According to ML-r2SCAN meta-GGA, K6LiB10H6C5O24 [P-1] has a r2SCAN high-frequency relative permittivity of 2.33. At the ML-r2SCAN meta-GGA level, LaWN3 (lanthanum tungsten nitride) [R3c] shows a clamped-ion dielectric permittivity ε(∞) of 11.4. At the ML-HSE06, on the structure from r2SCAN level, AlCa2MgO8ScSi [P2_1/m] shows a high-frequency dielectric constant (HSE06) of 3.08. According to ML-HSE06 hybrid DFT, Sr3NiZrO6 [P2] has a clamped-ion dielectric permittivity ε(∞) of 3.81.